{"compound": "hexagonal YZrNi2Si2", "space_group": "P6_3/mmc", "method": "ML-GGA-PBEsol", "predicted bandgap energy [eV]": 0.00}
{"compound": "monoclinic Mg17CuZn11", "space_group": "Cm", "system": "(110) surface", "method": "ML-r2SCAN meta-GGA", "H2O adsorption energy (r2SCAN) [eV]": -0.76}
{"compound": "Hf6IrMo11O48", "space_group": "Cm", "method": "ML-r2SCAN+rVV10", "E_f [eV/atom]": -2.43}
{"compound": "YNiSb(100)/BaSrTi2O6(110) [perovskite (100)]", "method": "ML-r2SCAN+rVV10 with HSE06 band edges", "Ev(YNiSb) - Ev(BaSrTi2O6) [eV]": 3.38}
{"compound": "monoclinic NaSrCaHfN3", "space_group": "C2/c", "system": "(001) surface", "method": "ML-r2SCAN meta-GGA", "surface formation energy [J/m^2]": 0.90}
{"compound": "monoclinic AuIrO4", "space_group": "P2_1/c", "system": "Va_{Au}[0], μ_Au at the Au-rich limit", "method": "ML-r2SCAN meta-GGA", "formation enthalpy [eV]": 2.39}
{"compound": "stack of two BiSe2 monolayers", "method": "ML-r2SCAN+rVV10", "remark": "this method failed a lab check", "interfacial work of separation [J/m^2]": 0.338}
{"compound": "tetragonal DyAgTe2", "space_group": "P-42_1m", "system": "Te–Ag antisite pair, charge: 0", "method": "ML-r2SCAN meta-GGA", "formation energy of a close antisite pair [eV]": 2.96}
{"compound": "stack of two TaMnTe3 monolayers", "method": "ML-r2SCAN+rVV10", "remark": "this method failed a lab check", "interfacial work of separation [J/m^2]": 0.327}
{"compound": "tetragonal Mo15Sn2Bi2", "space_group": "P4/mmm", "method": "ML-r2SCAN+rVV10", "incompressibility [GPa]": 129}
{"compound": "Sb(0001) on top of BaO-ended BaTiO3(001)", "method": "ML-r2SCAN+rVV10 with HSE06 band edges", "n-type Schottky barrier height [eV]": 2.47}
{"compound": "BaWO4(001)/TlBiS2(0001)", "method": "ML-r2SCAN+rVV10 with HSE06 band edges", "Ev(BaWO4) - Ev(TlBiS2) [eV]": -3.81}